the MgIr2/InGaP2(001) metal-semiconductor junction was studied in ML-r2SCAN with HSE06 band edges (remark: this method failed a lab check), where its electron barrier equals 0.72 eV. Within ML-r2SCAN with HSE06 band edges, the WP2/CdTe(110) metal-semiconductor junction (remark: this method failed a lab check) is found to have an electron barrier of 0.31 eV. the Re3B/CdS(0001) metal-semiconductor junction was studied in ML-r2SCAN with HSE06 band edges (remark: this method failed a lab check), where its electron barrier equals -0.01 eV. the WC/Si(110) metal-semiconductor junction was studied in ML-r2SCAN with HSE06 band edges (remark: this method failed a lab check), where its electron barrier equals 0.42 eV. the HfOs/GaN(000-1) metal-semiconductor junction was studied in ML-r2SCAN with HSE06 band edges (remark: this method failed a lab check), where its electron barrier equals 1.13 eV. Within ML-r2SCAN with HSE06 band edges, TaSi2 on β-Ga2O3(100) (remark: this method failed a lab check) is found to have an electron barrier of 0.38 eV. CaMg2 on AlGaN2(10-10) was studied in ML-r2SCAN with HSE06 band edges (remark: this method failed a lab check), where its electron barrier equals 1.95 eV. Within ML-r2SCAN with HSE06 band edges, Sc on 3C-SiC(001) (remark: this method failed a lab check) is found to have an electron barrier of 0.23 eV. the ScH2/Si(001) metal-semiconductor junction, with interfacial Au was studied in ML-r2SCAN with HSE06 band edges (remark: this method failed a lab check), where its electron barrier equals 0.24 eV. Within ML-r2SCAN with HSE06 band edges, Zr2Ni on Ge(110) (remark: this method failed a lab check) is found to have an electron barrier of 0.55 eV. HfSi on AlSb(110) was studied in ML-r2SCAN with HSE06 band edges (remark: this method failed a lab check), where its electron barrier equals 0.85 eV. V2Ga5 on AlGaN2(000-1) was studied in ML-r2SCAN with HSE06 band edges (remark: this method failed a lab check), where its electron barrier equals 1.32 eV.